Within ML-r2SCAN, the neutral Ga vacancy in RuSbGa (space group P2₁/c) (Ga-rich) is found to have a defect formation enthalpy ΔHf of 2.10 eV.
The neutral Mg vacancy in CoMg₆Ga (space group P4/mmm) (Mg-rich) was studied in ML-r2SCAN, where its defect formation enthalpy ΔHf equals 0.51 eV.
Within ML-r²SCAN+rVV10, a neutral O vacancy in Mg3TeO6 (space group R-3) (O-rich) is found to have a defect formation enthalpy ΔHf of 3.91 eV.
Within ML-r²SCAN+U, the neutral Sn vacancy in Sn₃O₅ (space group P2/c) (Sn-rich) is found to have a defect formation enthalpy ΔHf of 4.32 eV.
Within ML-r2SCAN, the neutral Mg vacancy in MgGe₄O₉ (space group C2) (Mg-rich) is found to have a defect formation enthalpy ΔHf of 10.40 eV.
A neutral Ga vacancy in Tl2In7Ga7Te19S6 (space group P-1) (Ga-rich) was studied in ML-r²SCAN+rVV10, where its defect formation enthalpy ΔHf equals 2.64 eV.
Within ML-r2SCAN, the neutral N vacancy in Y₂Th₂N₃ (space group R3̄m) (N-rich) is found to have a defect formation enthalpy ΔHf of 4.41 eV.
A neutral B vacancy in B2S3 (space group Cc) (B-rich) was studied in ML-r²SCAN+rVV10, where its defect formation enthalpy ΔHf equals 2.97 eV.
Within ML-r²SCAN+rVV10, the neutral La vacancy in La₂S₂Se (space group Cmc2₁) (La-rich) is found to have a defect formation enthalpy ΔHf of 8.61 eV.
The neutral Na vacancy in NaTaO₃ (space group Pnma) (Na-rich) was studied in ML-r2SCAN, where its defect formation enthalpy ΔHf equals 5.01 eV.
The neutral Ga vacancy in Li₂Ti₃Ga₃Mo₃Pt (space group F4̄3m) (Ga-rich) was studied in ML-r2SCAN, where its defect formation enthalpy ΔHf equals 3.29 eV.
The neutral Te vacancy in Pd₂Te (space group Cmc2₁) (Te-rich) was studied in ML-r2SCAN, where its defect formation enthalpy ΔHf equals 2.04 eV.
A neutral S vacancy in BiAu3S4 (space group I-42m) (S-rich) was studied in ML-r2SCAN, where its defect formation enthalpy ΔHf equals 0.41 eV.
The neutral Ra vacancy in Ra₄Ir₃O₁₀ (space group Cmce) (Ra-rich) was studied in ML-r2SCAN, where its defect formation enthalpy ΔHf equals 5.81 eV.
The neutral Se vacancy in CuIn₂AsSe₂ (space group I4̄m2) (Se-rich) was studied in ML-r2SCAN, where its defect formation enthalpy ΔHf equals 2.61 eV.
A neutral Y vacancy in SrY13Mo8O39 (space group Pnnm) (Y-rich) was studied in ML-r²SCAN+U, where its defect formation enthalpy ΔHf equals 6.98 eV.
The neutral Cu vacancy in Dy₂CuRh₈O₁₆ (space group P2₁/c) (Cu-rich) was studied in ML-r2SCAN, where its defect formation enthalpy ΔHf equals 1.42 eV.
The neutral O vacancy in BaSrHgAs₂O₈ (space group R3̄) (O-rich) was studied in ML-PBEsol, where its defect formation enthalpy ΔHf equals 1.89 eV.
A neutral N vacancy in Th2SiN2 (space group I4/mmm) (N-rich) was studied in ML-r2SCAN, where its defect formation enthalpy ΔHf equals 3.39 eV.
The neutral Co vacancy in Cu₂CoSiS₄ (space group Pmn2₁) (Co-rich) was studied in ML-r2SCAN, where its defect formation enthalpy ΔHf equals 1.54 eV.
Within ML-r2SCAN, the neutral O vacancy in Ca₃SiO₅ (space group I4/mcm) (O-rich) is found to have a defect formation enthalpy ΔHf of 6.55 eV.
The neutral Y vacancy in YMgZnAl (space group F4̄3m) (Y-rich) was studied in ML-r2SCAN, where its defect formation enthalpy ΔHf equals 1.93 eV.
Within ML-r2SCAN, the neutral O vacancy in BaCaYGa₄O₈ (space group Amm2) (O-rich) is found to have a defect formation enthalpy ΔHf of 4.20 eV.
A neutral Ag vacancy in BaZnAg2 (space group I4/mmm) (Ag-rich) was studied in ML-r²SCAN+rVV10, where its defect formation enthalpy ΔHf equals 0.48 eV.
Within ML-r²SCAN+rVV10, a neutral Mg vacancy in MgS (space group Fm-3m) (Mg-rich) is found to have a defect formation enthalpy ΔHf of 6.11 eV.
The neutral Si vacancy in NiSiO₃ (space group R3̄) (Si-rich) was studied in ML-r2SCAN, where its defect formation enthalpy ΔHf equals 13.13 eV.
Within ML-r2SCAN, the neutral Pd vacancy in YSc₃Pd₄ (space group P4/mmm) (Pd-rich) is found to have a defect formation enthalpy ΔHf of 1.98 eV.
The neutral Al vacancy in Mg₃Al₄C₄S (space group R3̄m) (Al-rich) was studied in ML-r²SCAN+rVV10, where its defect formation enthalpy ΔHf equals 4.57 eV.
Within ML-r2SCAN, the neutral Te vacancy in Ba₃Te₁₆O₂₃ (space group Cmmm) (Te-rich) is found to have a defect formation enthalpy ΔHf of -0.22 eV.
Within ML-r²SCAN+rVV10, a neutral Te vacancy in AgTi2Te4 (space group P-1) (Te-rich) is found to have a defect formation enthalpy ΔHf of 2.19 eV.
Within ML-r2SCAN, a neutral Ti vacancy in Ti (space group P63/mmc) (Ti-rich) is found to have a defect formation enthalpy ΔHf of 2.32 eV.
Within ML-r²SCAN+U, the neutral O vacancy in K₆Fe₆TiSi₁₇O₄₈ (space group Fmmm) (O-rich) is found to have a defect formation enthalpy ΔHf of 3.58 eV.